Y2PdPt2 (P4/mbm)
functional: ML-r2SCAN
ε″ (interband, 0.75 eV): 42.8

Ga₃Pt₂Sr (Cmcm, orthorhombic)
functional: ML-r2SCAN
ε″ (interband, 0.75 eV): 40.7